A fitted model's guesses (not simulated directly)

P43212 ZnP2(001) on Pmc21 AlGaN2(100) [wurtzite (11-20)]
functional: ML-r2SCAN+rVV10 with HSE06 band edges
valence offset (film less substrate): 1.2 eV

N₁₆NiPt₇ [R3̄, rhombohedral], Pt self-interstitial (Ptᵢ)
functional: ML-HSE06 hybrid DFT
remark: further charges may be stable
transition level above valence band (+1/0): 1.2 eV

Ca₂NNa₄ (101̄2) surface [P3̄m1, trigonal]
functional: ML-r2SCAN meta-GGA
work function: 2.7 eV

Ag₇Ca₁₆CuIn₇MgTe₃₂ [P1, triclinic]
functional: ML-r2SCAN+rVV10
hole mass: 2.3 m_e

BiLi₈Sc₄Sn₃ [R3m, rhombohedral]
functional: ML-r2SCAN meta-GGA
shear modulus: 35 GPa

Fe₂IrRh₅ (100) surface [I4/mmm, tetragonal]
functional: ML-r2SCAN meta-GGA
surface energy: 2.6 J/m2

As₂F₈O₂Zn [P1̄, triclinic]
functional: ML-r2SCAN and r2SCAN+rVV10
electronic permittivity: 2.3

interface of MgSe with ZnₓCd₁₋ₓSe (x = 0.375) on In₀.₁₂₅Ga₀.₈₇₅Sb(001)
functional: ML-HSE06 + SOC
remark: this method failed a lab check
electron barrier from the first layer into the second: -1.1 eV